Every entry in this file is a machine-learned estimate of what the listed functional would return, not a calculated or measured result. Some random noise has been added.

If you need the defect-pair binding energy for the O_Ge substitutional defect adjacent to Cr substituting for Ge in SiGe (remark: all defects neutral), surrogate HSE06 gives about 0.9 eV.
The surrogate HSE06 value of the incremental binding energy (separate cluster and interstitial minus the combined complex, all neutral) for the Ta interstitial attached to a vacancy whose nearest neighbours include three C in silicon is about 4.9 eV.
In the case of an extra N atom between lattice sites attached to a vacancy decorated with four Se on adjacent substitutional sites in silicon (remark: all defects neutral), the incremental interstitial binding energy from surrogate HSE06 is 0.09 eV.
Density functional theory with surrogate HSE06 puts the neutral-pair binding energy for a pair of adjacent defects in SiGe comprising the Cu_Si substitutional defect and B at a site normally held by Ge at about 0.8 eV.
Next is the B-on-Ge substitution next to a substitutional B atom in germanium (remark: all defects neutral), where surrogate HSE06 puts the pairwise binding energy at -0.3 eV.
